AgNbTeO6 [P-31c] by ML-r2SCAN => static dielectric constant κ 15.4
CoNi2Ge [Pmmn] by ML-r2SCAN => resistivity ρ at 300 K 15.0 μΩ cm
CaZnBrClF2 [P4mm] by ML-r2SCAN+rVV10 => formation energy from the elements -2.72 eV atom⁻¹
Y2Be3B6O15 [Cc] by ML-r2SCAN+rVV10 => m_h* 7.8 m0